Neural-network predictions for possibly hypothetical materials:

With ML-HSE06, we obtain for the (001) face of C6H6N4O8 in P-1 (from the bulk band edges) an ionization energy of 7.71 eV.